Machine-learning estimates, not calculations

| compound | space group | system | method | remark | result |
|---|---|---|---|---|---|
| anatase TiO2 | - | nearest-neighbour pair of Mn substituting for Ti and a single Na interstitial | ML-HSE06 | shallow levels aren't counted | location of ε(+2/+1) above the valence band edge 1.24 eV |
| litharge-type SnO | - | Zr on Sn's site next to a vacancy of O | estimated HSE06 | - | binding energy for E_F pinned at the valence band's top -0.03 eV |
| ZrO2 | P21/c | interstitially diffusing Ag in the 0 charge state, monoclinic | ML-estimated HSE06 | - | migration barrier 1.91 eV |
| bixbyite In2O3 | - | nearest-neighbor pair of Sr in place of one In atom and C replacing an In atom | surrogate HSE06 | shallow levels aren't counted | (+1/0) level measured from the valence band maximum 0.93 eV |